Approximate values from a learned model (not calculations).

formula  symmetry  case  method  result
monoclinic Cs<sub>15</sub>Sn<sub>3</sub>PSO<sub>15</sub>  P2<sub>1</sub>/m  (001) face  ML-RPBE  ΔE_H (RPBE) -0.17 eV
cubic Mg<sub>6</sub>GeO<sub>8</sub>  Fm-3m  -  ML-r2SCAN+rVV10  heat of formation -2.83 eV/atom
CaF<sub>2</sub>(111) (Fm-3m)/AlInAs<sub>2</sub>(001) (P-4m2) [zincblende (100)] junction  -  -  ML-r2SCAN+rVV10 with HSE06 band edges  valence band offset ΔE<sub>v</sub> (positive if lower in AlInAs<sub>2</sub>) -5.67 eV
cubic K<sub>3</sub>OCl  Pm-3m  -  ML-r2SCAN+rVV10  shear elastic modulus 15.5 GPa